Task: estimate the ML-DFT-r2SCAN result for trigonal O4SnTa [P-3].
Answer: αe 11.2 Å³ per formula unit